Formula  Space group  Method  Estimated band gap [eV]
La8NbSb5  I-4  ML-r2SCAN+rVV10  0.00
UHTe2  R3m  ML-r2SCAN+rVV10  0.25
Co2CuGe2  No. 187  ML-DFT-r2SCAN  0.00
K2NaGaF6  No. 225  ML-DFT-r2SCAN  7.37